# Output of a DFT surrogate for materials that may not exist

When Si28.9Ca14La2.3O13.7N41.1 glass is calculated with ML-r2SCAN+rVV10 (remark: a learned potential made the glass), the E is 138 GPa.
We ran ML-r2SCAN+rVV10 on Al-doped TiO2 glass (16 cation % Al) (remark: a learned potential made the glass) and found that its E is 130 GPa.
We ran ML-r2SCAN+rVV10 on Mg-doped SiO2 glass (22 cation % Mg) (remark: a learned potential made the glass) and found that its E is 73 GPa.
When amorphous Si59N31C10 at 2.203 g/cm³ is calculated with ML-r2SCAN+rVV10 (remark: a learned potential made the glass), the E is 128 GPa.
We ran ML-DFT-r2SCAN on amorphous Ni58Hf33Ca9 (remark: a learned potential made the glass; the modulus is about 15% above a fully relaxed glass's) and found that its E is 83 GPa.
When Si-Al-B-O glass (cation ratio Si:Al:B = 45:35:20) is calculated with ML-r2SCAN+rVV10 (remark: a learned potential made the glass), the E is 70 GPa.
We ran ML-r2SCAN+rVV10 on (Lu0.5Al0.5)2O3 glass (remark: a learned potential made the glass) and found that its E is 127 GPa.
When Ta-La-Te-Hf-O glass (cation ratio Ta:La:Te:Hf = 33:26:24:17) is calculated with ML-r2SCAN+rVV10 (remark: a learned potential made the glass), the E is 76 GPa.